Estimates from a network trained on simulations for real and hypothetical materials (not first-principles results)

ML-r²SCAN, quasi-harmonic to first order run on NbPd2 (Immm) finished: average linear CTE at 300 K (r2SCAN) = 9.6 ppm/°C
ML-r²SCAN+rVV10 with HSE06 band edges run on Co(0001) on LaGaO3(010) (orthorhombic perovskite structure) finished: Ec − EF at the interface = 2.69 eV